Values estimated by a neural network (not simulated directly)

[ML-r²SCAN] gold rhodium boride Au3Rh3B2 (space group P2_1, monoclinic), (102) surface: surface energy = 1.47 J/m2
[ML-r²SCAN] Nb3Pt contact on Ge(110): interface energy = 0.67 J/m²
[ML-r²SCAN] non-crystalline Ti16.1Sc10.7Ge5.4Al3.6O64.3 (remark: a learned potential made the glass): static dielectric constant = 19.5
[ML-r²SCAN] amorphous Fe58Zr21Si14Y7 (remark: a learned potential made the glass): density = 6.59 g/cm³